| Formula | Symmetry | System | Method | Remark | Result |
|---|---|---|---|---|---|
| amorphous Si74Y16N10 | - | - | ML-DFT (r2SCAN) | a learned potential made the glass | formation energy -0.20 eV/atom |
| AlAs1−xSbx (x = 0.6875)–In0.0625Al0.9375As0.9375Sb0.0625 heterointerface, (001) orientation, at the in-plane lattice constant of GaSb | - | - | ML-HSE06 + SOC | this method failed a lab check | hole barrier from the first layer into the second 0.21 eV |
| B2 La1 O7 Ta1 | Cmcm | - | ML-DFT (r2SCAN) | - | electronic permittivity 3.89 |
| Hf2 Sc1 Si4 V4 | R-3 | - | ML-DFT (r2SCAN) | - | shear modulus 99 GPa |
| melt-quenched amorphous In24Ge23As18Te35 | - | - | ML-r2SCAN with HSE06's shift | a learned potential made the glass; this method failed a lab check | estimated Tauc gap 0.40 eV |
| AlGaN2 (10-10) with a Pd2Ge overlayer | - | - | ML-r2SCAN with HSE06 band edges | this method failed a lab check | electron barrier 2.13 eV |
| Ag2 Cd1 Ge1 S2 Se2 | C2 | migration of the Ag vacancy, ion charge: 1, path: the easiest | ML-r2SCAN on a learned potential's paths | - | migration barrier 0.49 eV |
| Ba1 Mn1 O2 | C2/m | absolute temperature 300 K | ML-r2SCAN+U | - | isotopically pure lattice thermal conductivity 2.75 W/(m K) |
| VCoGa2 | P4/mmm | - | ML-DFT (r2SCAN) | - | estimated band gap 0.00 eV |
| Al2 O7 Sb2 Sr1 | R-3 | - | ML-r2SCAN+rVV10 | - | shear modulus 28.3 GPa |
| Co3 Fe2 Mn1(103) surface | P4/mmm | - | ML-DFT (r2SCAN) | - | work function 4.78 eV |
| In1 La2 O6 Sc1 | P21/c | - | ML-DFT (r2SCAN) | - | formation energy -3.31 eV per atom |
| Pnma TiB (101) on top of P4/nmm BaHI (001) | - | - | ML-r2SCAN+rVV10 with HSE06 band edges | this method failed a lab check | electron barrier 0.63 eV |
| CaSb6S9O6F38 | P2/c | - | ML-hybrid DFT (HSE06) | - | estimated band gap 4.24 eV |
| Cu1 S2 Sc1 | P3m1 | Zn at the Sc position | ML-DD-RSH-CAM | further charges may be stable | transition level above valence band (+1/0) 0.06 eV |
| Cs2 F6 Fe1 Tl1 | Fm-3m | - | ML-r2SCAN+U and HSE06 | - | electronic permittivity 2.61 |